Machine-learning estimates, not calculations

## tetragonal WB(001) on a tetragonal Bi2OS2(001) substrate
ML-r²SCAN+rVV10 results
remark: this method failed a lab check: work of separation
ideal work of separation (W_sep): 1.02 J m⁻²

## Pm-3m Pd3Sn(100) on Pnma CoB(210)
ML-r²SCAN+rVV10 results
ideal work of separation (W_sep): 3.93 J m⁻²